Machine-learning estimates, not calculations

{"compound": "ditungsten boride (211) [I4/mcm]/YGe (010) [Cmcm] interface", "method": "ML-estimated r2SCAN+rVV10", "work of separation [J/m²]": 3.5}
{"compound": "copper diselenide (001) [Pnnm]/sodium azide (11-20) [R-3m] interface", "method": "ML-estimated r2SCAN+rVV10", "remark": "this method failed a lab check: work of separation", "work of separation [J/m²]": 0.3}
{"compound": "Ir3Si4 (100) [Pnma]/SrMg (100) [Pm-3m] interface", "method": "ML-estimated r2SCAN+rVV10", "work of separation [J/m²]": 2.5}
{"compound": "YCu5 (10-10) [P6/mmm]/bismuth oxide (10-1) [P21/c] interface", "method": "ML-estimated r2SCAN+rVV10", "remark": "this method failed a lab check: work of separation", "work of separation [J/m²]": 1.3}
{"compound": "lithium peroxide (10-10) [P63/mmc]/GeAsSe (001) [Pnna] interface", "method": "ML-estimated r2SCAN+rVV10", "work of separation [J/m²]": 0.2}
{"compound": "dimolybdenum nitride (100) [I41/amd]/thulium (10-10) [P63/mmc] interface", "method": "ML-estimated r2SCAN+rVV10", "work of separation [J/m²]": 3.4}
{"compound": "rhodium (111) [Fm-3m]/aluminum arsenide (111)B [F-43m] interface", "method": "ML-estimated r2SCAN+rVV10", "remark": "this method failed a lab check: work of separation", "work of separation [J/m²]": 3.2}
{"compound": "iron palladium (101) [P4/mmm]/lithium fluoride (100) [Fm-3m] interface", "method": "ML-estimated r2SCAN+rVV10", "remark": "this method failed a lab check: work of separation", "work of separation [J/m²]": 0.4}
{"compound": "Pd7Se4 (010) [P21212]/Pt2Ge (10-10) [P-62m] interface", "method": "ML-estimated r2SCAN+rVV10", "work of separation [J/m²]": 2.3}
{"compound": "PrCd (110) [Pm-3m]/tungsten ditelluride (001) [Pmn21] interface", "method": "ML-estimated r2SCAN+rVV10", "work of separation [J/m²]": 1.1}
{"compound": "ditantalum nitride (0001) [P-31m]/gallium nitride (10-10) [P63mc] interface", "method": "ML-estimated r2SCAN+rVV10", "remark": "this method failed a lab check: work of separation", "work of separation [J/m²]": 4.1}
{"compound": "trinickel silicide (110) [Pm-3m]/nickel carbide (01-12) [R-3c] interface", "method": "ML-estimated r2SCAN+rVV10", "work of separation [J/m²]": 4.6}
{"compound": "platinum diselenide (0001) [P-3m1]/gallium(II) sulfide (0001) [P63/mmc] interface", "method": "ML-estimated r2SCAN+rVV10", "remark": "this method failed a lab check: work of separation", "work of separation [J/m²]": 0.3}
{"compound": "R-3m B13C2(01-12) on Cmcm Ta3N5(110)", "method": "ML-estimated r2SCAN+rVV10", "remark": "this method failed a lab check: work of separation", "work of separation [J/m²]": 2.8}
{"compound": "magnesium tungstate (110) [P2/c]/phosphorus pentoxide (100) [Pnma] interface", "method": "ML-estimated r2SCAN+rVV10", "work of separation [J/m²]": 0.7}
{"compound": "lithium fluoride (100) [Fm-3m]/K2HgO2 (110) [I4/mmm] interface", "method": "ML-estimated r2SCAN+rVV10", "work of separation [J/m²]": 0.3}
{"compound": "P63/mmc Nb4AlC3(0001) on Pm-3m Sr3BiN(110)", "method": "ML-estimated r2SCAN+rVV10", "remark": "this method failed a lab check: work of separation", "work of separation [J/m²]": 1.1}
{"compound": "platinum (111)/Ti-terminated titanium diboride (0001) (aluminium diboride type)", "method": "ML-estimated r2SCAN+rVV10", "remark": "this method has passed no lab check, and failed one on pairs that react", "work of separation [J/m²]": 6.4}
{"compound": "platinum (100) [Fm-3m]/copper(II) sulfide (0001) [P63/mmc] interface", "method": "ML-estimated r2SCAN+rVV10", "work of separation [J/m²]": 2.6}
{"compound": "Pm-3m FeNi3(111) on Im-3m Li(111)", "method": "ML-estimated r2SCAN+rVV10", "work of separation [J/m²]": 2.3}
{"compound": "tantalum (100) [Im-3m]/InGaSb2 (100) [P-4m2] [zincblende (110)] interface", "method": "ML-estimated r2SCAN+rVV10", "remark": "this method failed a lab check: work of separation", "work of separation [J/m²]": 2.8}
{"compound": "HgCdO2 (11-1) [C2/m]/Cs2P3 (001) [Fmmm] interface", "method": "ML-estimated r2SCAN+rVV10", "work of separation [J/m²]": 0.5}
{"compound": "vanadium monoboride (010) [Cmcm]/rhodium (110) [Fm-3m] interface", "method": "ML-estimated r2SCAN+rVV10", "work of separation [J/m²]": 5.4}
{"compound": "titanium (10-11) [P63/mmc]/CaSnF6 (01-12) [R-3] interface", "method": "ML-estimated r2SCAN+rVV10", "remark": "this method failed a lab check: work of separation", "work of separation [J/m²]": 3.8}